Estimates from a network trained on simulations for real and hypothetical materials (not calculations)

crystal & space group & case & method & remark & result \\
\hline
Ho2CuSn2S5 & Pma2 & - & ML-r2SCAN & - & modulus of rigidity (G) 31 GPa \\
Fm$\bar{3}$m HoN (100)/R$\bar{3}$m B$_6$O (0001) & - & - & ML-r2SCAN+rVV10 with HSE06 band edges & 4f levels left out & E$_v$(HoN) - E$_v$(B$_6$O) 1.6 eV \\
P4$_2$/mnm SnO$_2$ (110)/Fm$\bar{3}$m LaN (100) junction & - & - & ML-r2SCAN+rVV10 & this method failed a lab check & work per unit area to separate the interface into two free surfaces 1.2 J m⁻² \\
orthorhombic TiNbO$_3$N & Imm2, No. 44 & - & ML-r2SCAN, quasi-harmonic to first order & - & mean linear thermal expansion coefficient at 300 K from r2SCAN 5 ppm/K \\
cubic Ca$_4$Ir$_7$As$_6$ & Im$\bar{3}$m, No. 229 & - & ML-r2SCAN & - & plasma energy ħω_p 2.5 eV \\
orthorhombic LaAg$_{10}$Zn$_2$ & Fmmm, No. 69 & - & ML-r2SCAN & - & estimated E$_{gap}$ 0.0 eV \\
monoclinic calcium monoaluminate & P2$_1$/m, No. 11 & O$_{i}$ center & ML-HSE06 & further charges may be stable & ε(0/1−) − E$_v$ 3.0 eV \\
monoclinic La$_4$Au$_9$Ga$_{24}$(010) slab & C2/m, No. 12 & - & ML-PBEsol & - & work function Φ 4.1 eV \\